Surrogate-model predictions

At the estimated HSE06 hybrid DFT level, a complex of a vanadium-for-silicon substitution and a vanadium-for-silicon substitution in 4H-silicon carbide shows an Eb (positive = bound) for (vanadium_Si-vanadium_Si) (q = -2) from vanadium_Si (q = -1) + vanadium_Si (q = -1) of -0.22 eV.
According to ML-estimated HSE06, arsenic on the oxygen site paired with scandium on the hafnium site in o-HfO2 in Pca21 has a binding energy associated with As_O(+3) + Sc_Hf(-1) → As_O–Sc_Hf(+2) of 1.15 eV.
At the surrogate HSE06 level, the Li_Al substitutional defect as a nearest neighbour of substitutional Ca on the Al site in α-Al2O3 in R-3c (remark: shallow levels aren't counted) shows a E(0/-1) − E_VBM of 1.41 eV.